Output of a DFT surrogate for possibly hypothetical materials:

ML-HSE06 run on Bi2K4O9 in P-3c1 finished: energy of formation = -0.94 eV/atom